Rough figures, taken from calculations and perturbed at random

We ran approximate HSE06 on magnesium replacing a hafnium atom paired with substitutional titanium on the hafnium sublattice in o-HfO2 (space group Pca21) (remark: the host may rearrange around Mg_Hf–Ti_Hf(+1); a lower state of Mg_Hf–Ti_Hf(+1) may be missing; the host may rearrange around Mg_Hf(+1); the host may rearrange around Ti_Hf(+2)) and found that its Fermi-level-dependent binding energy at the host's own trapped hole's level is 0.76 eV.